{"compound": "Ba₀.₅Sr₀.₅Hf₀.₂₅Sn₀.₇₅O₃/LaLuO₃ heterostructure grown on KTaO₃(001)", "method": "an ML model of a dielectric-dependent hybrid + spin-orbit coupling", "remark": "this method failed a lab check", "valence band discontinuity ΔEv (positive if higher in the first layer) [eV]": -1.17}
{"compound": "SrSnO₃/LaScO₃ heterostructure grown on BaSn₀.₅Ti₀.₅O₃(001)", "method": "an ML model of a dielectric-dependent hybrid + spin-orbit coupling", "remark": "this method failed a lab check", "valence band discontinuity ΔEv (positive if higher in the first layer) [eV]": -0.67}
{"compound": "PbTi₀.₂₅Ge₀.₇₅O₃/BiScO₃ heterostructure grown on La₀.₅Bi₀.₅AlO₃(001)", "method": "an ML model of a dielectric-dependent hybrid + spin-orbit coupling", "remark": "this method failed a lab check", "valence band discontinuity ΔEv (positive if higher in the first layer) [eV]": -0.12}
{"compound": "β-Ga₂O₃/β-Al₀.₇₅In₀.₅Ga₀.₇₅O₃ heterostructure grown on β-In₀.₂₅Ga₁.₇₅O₃(2̄01)", "method": "an ML model of a dielectric-dependent hybrid + spin-orbit coupling", "remark": "this method failed a lab check", "valence band discontinuity ΔEv (positive if higher in the first layer) [eV]": -0.20}
{"compound": "LaScO₃/LaAl₀.₂₅Sc₀.₇₅O₃ heterostructure grown on NdGaO₃(001)", "method": "an ML model of a dielectric-dependent hybrid + spin-orbit coupling", "remark": "this method failed a lab check", "valence band discontinuity ΔEv (positive if higher in the first layer) [eV]": -0.01}
{"compound": "β-Al1.25In0.25Ga0.5O3/β-Al0.5In0.25Ga1.25O3 on β-Al0.5Ga1.5O3(001)", "method": "an ML model of a dielectric-dependent hybrid + spin-orbit coupling", "remark": "this method failed a lab check", "valence band discontinuity ΔEv (positive if higher in the first layer) [eV]": -0.28}
{"compound": "SrSn0.75Ge0.25O3/CaZrO3 on KTaO3(001)", "method": "an ML model of a dielectric-dependent hybrid + spin-orbit coupling", "remark": "this method failed a lab check", "valence band discontinuity ΔEv (positive if higher in the first layer) [eV]": -0.08}
{"compound": "Sr₀.₅Pb₀.₅SnO₃/Sr₀.₅Pb₀.₅HfO₃ heterostructure grown on PbZr₀.₅Hf₀.₅O₃(001)", "method": "an ML model of a dielectric-dependent hybrid + spin-orbit coupling", "remark": "this method failed a lab check", "valence band discontinuity ΔEv (positive if higher in the first layer) [eV]": -0.37}
{"compound": "KNb₀.₇₅Sb₀.₂₅O₃/LaYO₃ heterostructure grown on SrSnO₃(001)", "method": "an ML model of a dielectric-dependent hybrid + spin-orbit coupling", "remark": "this method failed a lab check", "valence band discontinuity ΔEv (positive if higher in the first layer) [eV]": 0.00}
{"compound": "β-Al₁.₅In₀.₂₅Ga₀.₂₅O₃/β-Al₀.₂₅In₀.₂₅Ga₁.₅O₃ heterostructure grown on β-Al₀.₂₅Ga₁.₇₅O₃(001)", "method": "an ML model of a dielectric-dependent hybrid + spin-orbit coupling", "remark": "this method failed a lab check", "valence band discontinuity ΔEv (positive if higher in the first layer) [eV]": -0.31}
{"compound": "β-Al0.5Ga1.5O3/β-Al1.25In0.25Ga0.5O3 on β-Al1.25In0.25Ga0.5O3(001)", "method": "an ML model of a dielectric-dependent hybrid + spin-orbit coupling", "remark": "this method failed a lab check", "valence band discontinuity ΔEv (positive if higher in the first layer) [eV]": 0.21}
{"compound": "LaAl₀.₅Sc₀.₅O₃/Sr₀.₅Pb₀.₅Zr₀.₅Hf₀.₅O₃ heterostructure grown on BaSn₀.₂₅Ti₀.₇₅O₃(001)", "method": "an ML model of a dielectric-dependent hybrid + spin-orbit coupling", "remark": "this method failed a lab check", "valence band discontinuity ΔEv (positive if higher in the first layer) [eV]": -0.77}
{"compound": "β-(Al₀.₃₇₅Ga₀.₆₂₅)₂O₃/β-Al₀.₂₅In₀.₂₅Ga₁.₅O₃ heterostructure grown on β-Al₀.₅In₀.₅GaO₃(2̄01)", "method": "an ML model of a dielectric-dependent hybrid + spin-orbit coupling", "remark": "this method failed a lab check", "valence band discontinuity ΔEv (positive if higher in the first layer) [eV]": -0.13}
{"compound": "β-In0.25Ga1.75O3/β-AlGaO3 on β-In0.25Ga1.75O3(010)", "method": "an ML model of a dielectric-dependent hybrid + spin-orbit coupling", "remark": "this method failed a lab check", "valence band discontinuity ΔEv (positive if higher in the first layer) [eV]": -0.05}
{"compound": "β-Al0.75Ga1.25O3/β-Al1.25In0.25Ga0.5O3 on β-AlIn0.25Ga0.75O3(−201)", "method": "an ML model of a dielectric-dependent hybrid + spin-orbit coupling", "remark": "this method failed a lab check", "valence band discontinuity ΔEv (positive if higher in the first layer) [eV]": -0.01}
{"compound": "SrSnO3/KTaO3 on YScO3(001)", "method": "an ML model of a dielectric-dependent hybrid + spin-orbit coupling", "remark": "this method failed a lab check", "valence band discontinuity ΔEv (positive if higher in the first layer) [eV]": -0.43}
{"compound": "β-(Al₀.₃₇₅Ga₀.₆₂₅)₂O₃/β-(In₀.₁₂₅Ga₀.₈₇₅)₂O₃ heterostructure grown on β-Al₀.₇₅In₀.₅Ga₀.₇₅O₃(010)", "method": "an ML model of a dielectric-dependent hybrid + spin-orbit coupling", "remark": "this method failed a lab check", "valence band discontinuity ΔEv (positive if higher in the first layer) [eV]": 0.08}
{"compound": "β-Al₀.₇₅In₀.₅Ga₀.₇₅O₃/β-(Al₀.₆₂₅Ga₀.₃₇₅)₂O₃ heterostructure grown on β-AlIn₀.₂₅Ga₀.₇₅O₃(2̄01)", "method": "an ML model of a dielectric-dependent hybrid + spin-orbit coupling", "remark": "this method failed a lab check", "valence band discontinuity ΔEv (positive if higher in the first layer) [eV]": 0.61}
{"compound": "PbZr₀.₂₅Sn₀.₇₅O₃/NaTa₀.₅Sb₀.₅O₃ heterostructure grown on K₀.₅Na₀.₅Ta₀.₇₅Sb₀.₂₅O₃(001)", "method": "an ML model of a dielectric-dependent hybrid + spin-orbit coupling", "remark": "this method failed a lab check", "valence band discontinuity ΔEv (positive if higher in the first layer) [eV]": 1.16}
{"compound": "NaNbO₃/CaZr₀.₅Sn₀.₅O₃ heterostructure grown on LaAl₀.₅Lu₀.₅O₃(001)", "method": "an ML model of a dielectric-dependent hybrid + spin-orbit coupling", "remark": "this method failed a lab check", "valence band discontinuity ΔEv (positive if higher in the first layer) [eV]": 0.74}
{"compound": "β-(Al₀.₇₅In₀.₂₅)₂O₃/β-(Al₀.₃₇₅Ga₀.₆₂₅)₂O₃ heterostructure grown on β-Al₀.₂₅In₀.₂₅Ga₁.₅O₃(001)", "method": "an ML model of a dielectric-dependent hybrid + spin-orbit coupling", "remark": "this method failed a lab check", "valence band discontinuity ΔEv (positive if higher in the first layer) [eV]": -0.25}
{"compound": "BaTi₀.₅Ge₀.₅O₃/LaScO₃ heterostructure grown on Ba₀.₅Pb₀.₅SnO₃(001)", "method": "an ML model of a dielectric-dependent hybrid + spin-orbit coupling", "remark": "this method failed a lab check", "valence band discontinuity ΔEv (positive if higher in the first layer) [eV]": 0.22}
{"compound": "BiScO3/K0.5Ag0.5SbO3 on LaScO3(001)", "method": "an ML model of a dielectric-dependent hybrid + spin-orbit coupling", "remark": "this method failed a lab check", "valence band discontinuity ΔEv (positive if higher in the first layer) [eV]": 0.22}
{"compound": "β-AlGaO3/β-Al1.5In0.25Ga0.25O3 on β-AlGaO3(−201)", "method": "an ML model of a dielectric-dependent hybrid + spin-orbit coupling", "remark": "this method failed a lab check", "valence band discontinuity ΔEv (positive if higher in the first layer) [eV]": -0.10}
{"compound": "LaGaO₃/PbHfO₃ heterostructure grown on NaSbO₃(001)", "method": "an ML model of a dielectric-dependent hybrid + spin-orbit coupling", "remark": "this method failed a lab check", "valence band discontinuity ΔEv (positive if higher in the first layer) [eV]": -1.01}
{"compound": "β-Al0.25In0.25Ga1.5O3/β-AlIn0.25Ga0.75O3 on β-Al1.25Ga0.75O3(001)", "method": "an ML model of a dielectric-dependent hybrid + spin-orbit coupling", "remark": "this method failed a lab check", "valence band discontinuity ΔEv (positive if higher in the first layer) [eV]": 0.16}
{"compound": "SrSn₀.₇₅Ge₀.₂₅O₃/PbTi₀.₇₅Ge₀.₂₅O₃ heterostructure grown on Ba₀.₅Pb₀.₅TiO₃(001)", "method": "an ML model of a dielectric-dependent hybrid + spin-orbit coupling", "remark": "this method failed a lab check", "valence band discontinuity ΔEv (positive if higher in the first layer) [eV]": -1.57}
{"compound": "Sr₀.₅Pb₀.₅TiO₃/PbZrO₃ heterostructure grown on K₀.₅Na₀.₅Ta₀.₅Nb₀.₅O₃(001)", "method": "an ML model of a dielectric-dependent hybrid + spin-orbit coupling", "remark": "this method failed a lab check", "valence band discontinuity ΔEv (positive if higher in the first layer) [eV]": 0.17}
{"compound": "SrZr₀.₅Ti₀.₅O₃/SrZr₀.₅Hf₀.₅O₃ heterostructure grown on Sr₀.₅Pb₀.₅Zr₀.₂₅Ge₀.₇₅O₃(001)", "method": "an ML model of a dielectric-dependent hybrid + spin-orbit coupling", "remark": "this method failed a lab check", "valence band discontinuity ΔEv (positive if higher in the first layer) [eV]": 0.27}
{"compound": "β-Al₀.₇₅In₀.₅Ga₀.₇₅O₃/β-(Al₀.₇₅Ga₀.₂₅)₂O₃ heterostructure grown on β-Al₀.₅In₀.₅GaO₃(010)", "method": "an ML model of a dielectric-dependent hybrid + spin-orbit coupling", "remark": "this method failed a lab check", "valence band discontinuity ΔEv (positive if higher in the first layer) [eV]": 0.16}
{"compound": "β-Al₁.₅In₀.₂₅Ga₀.₂₅O₃/β-Al₀.₅In₀.₂₅Ga₁.₂₅O₃ heterostructure grown on β-Al₀.₇₅Ga₁.₂₅O₃(001)", "method": "an ML model of a dielectric-dependent hybrid + spin-orbit coupling", "remark": "this method failed a lab check", "valence band discontinuity ΔEv (positive if higher in the first layer) [eV]": -0.36}
{"compound": "KTa₀.₅Nb₀.₅O₃/SrTi₀.₇₅Ge₀.₂₅O₃ heterostructure grown on KNbO₃(001)", "method": "an ML model of a dielectric-dependent hybrid + spin-orbit coupling", "remark": "this method failed a lab check", "valence band discontinuity ΔEv (positive if higher in the first layer) [eV]": -0.24}